Estimates, from a fitted model

# ML-estimated enthalpy of formation from the elements [eV per atom]; ML-estimated highest Γ-point phonon frequency [cm^-1]; ML-estimated thermal expansion coefficient [ppm/°C]; ML-estimated Debye temperature [kelvins]
Ta3P5 is -0.80, 457, 7.1, 450
VFe3 is -0.04, 290, 12, 470
V2RhC is -0.52, 622, 7.8, 510
Ba2PS3N is -1.61, 833, 16, 230
Mg2Cd2In2Te7 is -0.62, 258, 7.2, 160
CeS3 is -1.63, 451, 13, 280
Hg2Te3O8 is -0.96, 717, 16, 180
Cs2N8O13 is -0.48, 1667, 33, 200
YbTeI is -1.51, 156, 19, 130
BO0.06N0.94 is -1.39, 1432, 4.1, 1100
Ag2As is 0.04, 174, 21, 200
MgS13Te6 is -0.12, 422, 21, 190
Cr2P5 is -0.38, 506, 9, 650
SrTi3 is 0.08, 258, 12, 270
CaNi3Ge2 is -0.48, 271, 14, 340
AlCo2Br3Cl4 is -1.17, 466, 23, 170
MnH2SN5 is 0.13, 3296, 21, 340
Fe3O0.2N0.898 is -0.16, 680, 11, 370
V7O4 is -1.63, 530, 10, 570
GaGeTe3 is -0.27, 300, 14, 180
LiAg3Se2 is -0.44, 276, 23, 180
N2Sr3 is -0.70, 426, 16, 290
S7As4 is -0.16, 411, 27, 200
Tl3ScCl6 is -1.62, 306, 27, 140